Estimated by a model fitted to DFT

* Fe(111) (Im$\bar{3}$m)/GaP(111)B (F$\bar{4}$3m) stack: ML-predicted r2SCAN+rVV10 (remark: this method failed a lab check: work of separation) interfacial work of separation 3.6 J/m^2